Surrogate-model predictions

Calculations on an extra N atom between lattice sites next to the Cd-on-Ga substitution in wurtzite GaN (space group P63mc) with surrogate HSE06 yield a binding energy for Cd_Ga(0) + N_i(+2) → Cd_Ga–N_i(+2) of 1.79 eV.

Calculations on the +3 state of interstitially diffusing As in CaF2 (fluorite-type) with surrogate r2SCAN yield an energy barrier for diffusion (excluding formation) of 1.95 eV.

Calculations on the interstitial Cr atom in charge state +2 in HfO2 (polar orthorhombic) with ML-r2SCAN yield a migration barrier of 2.37 eV.

With estimated HSE06, we obtain for the V_O-N_i pair in fluorite CeO2 (remark: shallow levels aren't counted) a transition level above valence band (+5/+4) of 1.05 eV.

Calculations on the B_Al-Na_Al complex in α-Al2O3 with surrogate HSE06 (remark: shallow levels aren't counted) yield a thermodynamic +1/0 level above the valence band of 0.77 eV.

With ML-estimated HSE06, we obtain for the I-on-O substitution immediately neighbouring the B_Si substitutional defect in α-quartz SiO2 (space group P3221) (remark: shallow levels aren't counted) a transition level above valence band (+2/+1) of 0.7 eV.

With estimated r2SCAN, we obtain for the Pt_Si–V_Si complex in NiSi2 (fluorite-type) an energy barrier for diffusion (excluding formation) of 1.89 eV.

Calculations on the 1NN complex of a single N atom replacing Al with B on the Al sublattice in wurtzite AlN (space group P63mc) with ML-predicted HSE06 yield a binding energy of the 0 complex of 0.87 eV.

With estimated r2SCAN, we obtain for H migration by the vacancy mechanism in Si (space group Fd-3m) (diamond-cubic, on Si's site, paired with a vacancy of Si, charge -1) a migration barrier of 1.87 eV.

With ML-HSE06, we obtain for a complex of a Be_Ge substitution and a missing germanium atom in tetragonal GeO2 a pair binding energy (Be_Ge(-2) + v_Ge(0) → Be_Ge–v_Ge(-2)) of 0.79 eV.

With estimated HSE06, we obtain for the Fe_Ga substitutional defect with an interstitial F atom as its nearest neighbour in zinc-blende GaAs a binding energy (positive if they attract) (Fe_Ga(0) + F_i(+1) → Fe_Ga–F_i(+1)) of 0.13 eV.

With ML-predicted HSE06, we obtain for a F atom occupying an O site next to Sb in place of one Mg atom in MgO (space group Fm-3m) a binding energy (positive if they attract) (F_O(+1) + Sb_Mg(+1) → F_O–Sb_Mg(+2)) of -0.11 eV.

Calculations on the V_In-C_i pair in bixbyite In2O3 with ML-HSE06 yield a binding energy (positive if they attract) (between neutral defects) of 5.73 eV.

Calculations on mobile interstitial Ru in charge state +2 in InP (space group F-43m) (zinc-blende) with surrogate r2SCAN yield a kinetic barrier to long-range diffusion of 1.28 eV.

Calculations on the first-neighbour pair formed by Zr occupying one B site and Na occupying one B site in cubic BAs with ML-HSE06 yield a stabilization energy of the pair in Na_B(0) + Zr_B(+1) → Na_B–Zr_B(+1) of 0.6 eV.

With surrogate HSE06, we obtain for a complex of Ti in place of one Si atom and a Ni interstitial in 4H-SiC (space group P63mc) (remark: shallow levels aren't counted) a depth of the +2/+1 level below the CBM of 2.99 eV.